Machine-learning estimates, not calculations

Within ML-predicted r2SCAN+rVV10, Ag(111) [Fm-3m]/NaInS2(10-14) [R-3m] (remark: this method failed a lab check: work of separation) is found to have a work of separation of 0.7 J/m².